Estimates from a network trained on simulations for real and hypothetical materials:

Task: estimate the ML-r2SCAN+rVV10 result for melt-quenched amorphous Ge–Te–S (15 at.% Ge, 65 at.% Te and 20 at.% S) (remark: a learned potential made the glass).
Answer: density 4.95 g/cm³

Q: What does ML-r2SCAN+rVV10 give for melt-quenched amorphous SiAlZrOx (Si:Al:Zr = 61:21:18) (remark: a learned potential made the glass)?
A: The density is 2.87 g/cm³.

Q: What does ML-r2SCAN+rVV10 give for melt-quenched amorphous Cu–Ge–As–S (14 at.% Cu, 61 at.% Ge, 6 at.% As and 19 at.% S) (remark: a learned potential made the glass)?
A: The density is 4.90 g/cm³.

Task: estimate the ML-r2SCAN+rVV10 result for melt-quenched amorphous SnZnAlOx (Sn:Zn:Al = 45:36:19) (remark: a learned potential made the glass).
Answer: density 5.78 g/cm³

Q: What does ML-r2SCAN+rVV10 give for melt-quenched amorphous Ge–Te–S (26 at.% Ge, 31 at.% Te and 43 at.% S) (remark: a learned potential made the glass)?
A: The density is 3.89 g/cm³.

Task: estimate the ML-r2SCAN+rVV10 result for amorphous Co58Si42 oxide (remark: a learned potential made the glass).
Answer: density 3.64 g/cm³

Q: What does ML-r2SCAN+rVV10 give for melt-quenched amorphous NbAlOx (Nb:Al = 73:27) (remark: a learned potential made the glass)?
A: The density is 4.04 g/cm³.

Task: estimate the ML-r2SCAN+rVV10 result for melt-quenched amorphous tantalum germanium aluminum oxide (Ge/(Ta+Ge+Al) = 0.16, Al/(Ta+Ge+Al) = 0.08) (remark: a learned potential made the glass).
Answer: density 6.72 g/cm³

Q: What does ML-r²SCAN give for a-Fe–Co–P (56 at.% Fe, 31 at.% Co and 13 at.% P) (remark: a learned potential made the glass)?
A: The density is 7.67 g/cm³.

Task: estimate the ML-r2SCAN+rVV10 result for melt-quenched amorphous TeBiSiOx (Te:Bi:Si = 57:35:8) (remark: a learned potential made the glass).
Answer: density 6.47 g/cm³

Q: What does ML-r2SCAN+rVV10 give for melt-quenched amorphous BaTe (atomic ratio Ba:Te = 40:60) (remark: a learned potential made the glass)?
A: The density is 5.33 g/cm³.

Q: What does ML-r2SCAN+rVV10 give for melt-quenched amorphous silicon barium oxide (Ba/(Si+Ba) = 0.03) (remark: a learned potential made the glass)?
A: The density is 2.33 g/cm³.

Task: estimate the ML-r2SCAN+rVV10 result for melt-quenched amorphous LiGaSnOx (Li:Ga:Sn = 62:25:13) (remark: a learned potential made the glass).
Answer: density 4.13 g/cm³

Q: What does ML-r2SCAN+rVV10 give for amorphous P75Bi25 oxide (remark: a learned potential made the glass)?
A: The density is 4.21 g/cm³.

Q: What does ML-r²SCAN give for a-Co–B–P (79 at.% Co, 13 at.% B and 8 at.% P) (remark: a learned potential made the glass)?
A: The density is 8.24 g/cm³.

Task: estimate the ML-r2SCAN+rVV10 result for melt-quenched amorphous WBiOx (W:Bi = 61:39) (remark: a learned potential made the glass).
Answer: density 6.84 g/cm³

Q: What does ML-r2SCAN+rVV10 give for melt-quenched amorphous Si-B-O-N (cation ratio Si:B = 84:16, N/(N+O) = 0.06) (remark: a learned potential made the glass)?
A: The density is 2.19 g/cm³.

Q: What does ML-r2SCAN+rVV10 give for melt-quenched amorphous YBSiOx (Y:B:Si = 51:26:23) (remark: a learned potential made the glass)?
A: The density is 4.01 g/cm³.

Q: What does ML-r²SCAN give for a-Cu–Fe–W (43 at.% Cu, 31 at.% Fe and 26 at.% W) (remark: a learned potential made the glass)?
A: The density is 11.94 g/cm³.

Q: What does ML-r²SCAN give for a-Cu–Y–Ge (58 at.% Cu, 16 at.% Y and 26 at.% Ge) (remark: a learned potential made the glass)?
A: The density is 7.19 g/cm³.

Task: estimate the ML-r2SCAN+rVV10 result for melt-quenched amorphous AlSiZrBOx (Al:Si:Zr:B = 40:29:16:15) (remark: a learned potential made the glass).
Answer: density 3.07 g/cm³

Task: estimate the ML-r2SCAN+rVV10 result for melt-quenched amorphous Nb–Sb–Te (33 at.% Nb, 41 at.% Sb and 26 at.% Te) (remark: a learned potential made the glass).
Answer: density 6.46 g/cm³

Q: What does ML-r²SCAN give for a-Fe–Co–B (49 at.% Fe, 32 at.% Co and 19 at.% B) (remark: a learned potential made the glass)?
A: The density is 7.76 g/cm³.

Task: estimate the ML-r2SCAN+rVV10 result for melt-quenched amorphous HfBAlTiOx (Hf:B:Al:Ti = 49:26:20:5) (remark: a learned potential made the glass).
Answer: density 6.46 g/cm³